Estimates, from a fitted model

# ML-estimated thermal conductivity [W/(m K)]; ML-estimated bulk modulus [GPa]; ML-estimated formation enthalpy [eV/atom]
CaZn2P2O8 is 1.78, 62, -2.64
FeGa2Te4 is 2.52, 34.3, -0.38
BeSnSb2 is 8.5, 55, -0.01
ZnSiBP3 is 19.3, 111, -0.38
germanium carbide is 536, 198, 0.12
Sr4LaB3O10 is 1.48, 86, -3.24
As2SNF11 is 0.79, 10.2, -1.77
rhombohedral LiTl2I3 (space group R-3, No. 148) is 0.283, 15.8, -0.86